Estimated by a model fitted to DFT

monoclinic HfO2 (space group P21/c), Sn on Hf's site next to interstitial H by ML-HSE06 → binding energy with the Fermi level at the conduction band's bottom -0.14 eV